Estimates for ideal, clean interfaces

Pm-3m NiAl(111) on P-3m1 Ac2O3(0001) / ML-predicted r2SCAN+rVV10 (remark: this method failed a lab check: work of separation) / interfacial work of separation 2.1 J m⁻²
Ir2P(100) [Fm-3m] on top of BaI2(100) [Pnma] / ML-predicted r2SCAN+rVV10 (remark: this method failed a lab check: work of separation) / interfacial work of separation 0.73 J m⁻²
SrMg(100) [Pm-3m] on top of SrRuO3(010) [Pnma] / ML-predicted r2SCAN+rVV10 / interfacial work of separation 3.57 J m⁻²
VN(100) [Fm-3m] on top of PdAs2(100) [Pa-3] / ML-predicted r2SCAN+rVV10 / interfacial work of separation 1.67 J m⁻²
Pm-3m RuAl(100) on P6/mmm YCu5(10-10) / ML-predicted r2SCAN+rVV10 / interfacial work of separation 4.11 J m⁻²
SrNbO3(010) [Pnma] on top of NdB3O6(10-1) [C2/c] / ML-predicted r2SCAN+rVV10 (remark: this method failed a lab check: work of separation) / interfacial work of separation 1.47 J m⁻²
Cu2CdSnTe4(001) [I-42m] on top of LaCuO2(01-12) [R-3m] / ML-predicted r2SCAN+rVV10 / interfacial work of separation 0.61 J m⁻²
HgI2(001) [P4_2/nmc] on top of MnF2(100) [P4_2/mnm] / ML-predicted r2SCAN+rVV10 / interfacial work of separation 0.2 J m⁻²
TmIn3(110) [Pm-3m] on top of Au(111) [Fm-3m] / ML-predicted r2SCAN+rVV10 / interfacial work of separation 2.34 J m⁻²
LaCu2(10-11) [P6/mmm] on top of TaMoN(001) [P4/nmm] / ML-predicted r2SCAN+rVV10 / interfacial work of separation 1.74 J m⁻²
LaNi2(110) [Fd-3m] on top of Mo3Te4(01-12) [R-3] / ML-predicted r2SCAN+rVV10 / interfacial work of separation 1.82 J m⁻²
PdCoO2(01-12) [R-3m] on top of Rb2P3(111) [Fmmm] / ML-predicted r2SCAN+rVV10 (remark: this method failed a lab check: work of separation) / interfacial work of separation 0.85 J m⁻²